Output of a DFT surrogate for real and hypothetical materials (not calculations).

ML-r2SCAN+rVV10 shifted to the HSE06 gap run on RbLiZnTe2 (I-4m2, no. 119) finished: n(0) = 2.39